Values estimated by a neural network for real and hypothetical materials (not simulated directly)

The (001) surface of Bi<sub>4</sub>Cl<sub>2</sub>F<sub>4</sub>Ir<sub>4</sub>Sr<sub>5</sub> in #139 was studied in ML-r2SCAN+rVV10, where its E<sub>surf</sub> equals 0.24 J m-2. The (100) surface of sodium iron(II) phosphate in #1 was studied in ML-DFT (r2SCAN), where its E<sub>surf</sub> equals 0.58 J m-2. The (100) surface of LaNiSi<sub>3</sub> in #65 was studied in ML-DFT (r2SCAN), where its E<sub>surf</sub> equals 1.36 J m-2. The (0001) surface of AuPtZn<sub>2</sub> in #194 was studied in ML-DFT (r2SCAN), where its E<sub>surf</sub> equals 1.04 J m-2. The (102) surface of MgIn2SnAs4 in I-4 was studied in ML-r2SCAN+rVV10, where its E<sub>surf</sub> equals 0.76 J m-2. Within ML-r2SCAN+rVV10, the (0001) surface of RbYTe2 in R-3m is found to have an E<sub>surf</sub> of 0.49 J m-2. The (0001) surface of Ac<sub>3</sub>V in #167 was studied in ML-DFT (r2SCAN), where its E<sub>surf</sub> equals 0.65 J m-2. The (21-30) surface of FeRh2BiO6 in P-6m2 was studied in ML-r2SCAN+U, where its E<sub>surf</sub> equals 1.36 J m-2. Within ML-DFT (r2SCAN), the (10-2) surface of Ca<sub>4</sub>GeO<sub>24</sub>Si<sub>7</sub>U<sub>4</sub> in #4 is found to have an E<sub>surf</sub> of 0.91 J m-2. The (111) surface of LiPdZn in #216 was studied in ML-DFT (r2SCAN), where its E<sub>surf</sub> equals 0.85 J m-2. Within ML-DFT (r2SCAN), the (0001) surface of Fe<sub>12</sub>P<sub>7</sub>U<sub>2</sub> in #174 is found to have an E<sub>surf</sub> of 1.90 J m-2. Within ML-DFT (r2SCAN), the (111) surface of Ho<sub>3</sub>Ru<sub>2</sub>Y<sub>2</sub> in #15 is found to have an E<sub>surf</sub> of 1.12 J m-2. The (010) surface of Hg<sub>5</sub>SSe<sub>4</sub> in #44 was studied in ML-r2SCAN+rVV10, where its E<sub>surf</sub> equals 0.27 J m-2. Within ML-r2SCAN+rVV10, the (111) surface of C<sub>4</sub>CaHg in #69 is found to have an E<sub>surf</sub> of 0.61 J m-2. The (110) surface of As<sub>32</sub>Be<sub>8</sub>CaSi<sub>16</sub>Sr<sub>7</sub> in #82 was studied in ML-DFT (r2SCAN), where its E<sub>surf</sub> equals 0.66 J m-2. Within ML-DFT (r2SCAN), the (10-14) surface of gallium(III) selenate in #148 is found to have an E<sub>surf</sub> of 0.52 J m-2. The (110) surface of RbSrSb2O6 in P4/mmm was studied in ML-DFT-PBEsol, where its E<sub>surf</sub> equals 0.66 J m-2. The (10-10) surface of CN<sub>2</sub>Nd<sub>2</sub>S<sub>2</sub> in #164 was studied in ML-DFT (r2SCAN), where its E<sub>surf</sub> equals 0.70 J m-2. The (110) surface of AlLa<sub>5</sub>Se<sub>4</sub> in #87 was studied in ML-DFT (r2SCAN), where its E<sub>surf</sub> equals 0.72 J m-2. Within ML-DFT-PBEsol, the (100) surface of As<sub>4</sub>Ba<sub>4</sub>BeN<sub>4</sub>Zn<sub>7</sub> in #107 is found to have an E<sub>surf</sub> of 0.76 J m-2. The (30-34) surface of B<sub>2</sub>MnMo in #193 was studied in ML-DFT (r2SCAN), where its E<sub>surf</sub> equals 2.74 J m-2. Within ML-DFT-PBEsol, the (211) surface of AgCIrSr<sub>2</sub> in #123 is found to have an E<sub>surf</sub> of 0.92 J m-2. Within ML-DFT (r2SCAN), the (100) surface of VIr6Al5 in Immm is found to have an E<sub>surf</sub> of 2.12 J m-2. Within ML-DFT (r2SCAN), the (22-1) surface of CaMgGe2O6 in C2/c is found to have an E<sub>surf</sub> of 1.07 J m-2. Within ML-DFT (r2SCAN), the (103) surface of Ta3Mn4Al in P4/mmm is found to have an E<sub>surf</sub> of 2.43 J m-2. Within ML-r2SCAN+rVV10, the (110) surface of GaSe<sub>3</sub>Sn in #36 is found to have an E<sub>surf</sub> of 0.26 J m-2. Within ML-DFT (r2SCAN), the (100) surface of MnOSr in #129 is found to have an E<sub>surf</sub> of 0.78 J m-2. Within ML-DFT (r2SCAN), the (010) surface of Ti5Ru6In in Immm is found to have an E<sub>surf</sub> of 2.52 J m-2. Within ML-r2SCAN+rVV10, the (212) surface of Pt3SeS2 in P42/mmc is found to have an E<sub>surf</sub> of 1.14 J m-2. Within ML-DFT (r2SCAN), the (100) surface of As<sub>6</sub>Mg<sub>5</sub>Sn<sub>2</sub> in #55 is found to have an E<sub>surf</sub> of 0.53 J m-2. Within ML-r2SCAN+rVV10, the (100) surface of SrSnMo2O8 in I-4 is found to have an E<sub>surf</sub> of 0.54 J m-2. The (101) surface of Ag<sub>4</sub>Ge<sub>2</sub>Hg<sub>3</sub>Se<sub>9</sub> in #1 was studied in ML-r2SCAN+rVV10, where its E<sub>surf</sub> equals 0.36 J m-2.